Machine-learning estimates, not calculations

Q: What does ML-r2SCAN+rVV10 give for Fe(110) on Nb-ended NbB2(0001) (aluminium diboride structure) (remark: this method has passed no lab check, and failed one on pairs that react)?
A: The interfacial cleavage energy is 5.16 J m⁻².

Task: estimate the ML-r2SCAN+rVV10 result for P6/mmm YB2(11-20) on P21/m ZrTe3(001).
Answer: work of separation (WoS) 1.86 J m⁻²

Task: estimate the ML-r2SCAN+rVV10 result for I4/mmm Pt$_2$Si (101) with a R$\bar{3}$m Bi$_4$Se$_3$ (0001) overlayer.
Answer: work of separation (WoS) 1.12 J m⁻²

Task: estimate the ML-r2SCAN+rVV10 result for Pb (001)/wolframite-type ZnWO$_4$ (010) (remark: this method failed a lab check: a work of adhesion's change between two substrates).
Answer: interfacial cleavage energy 0.43 J m⁻²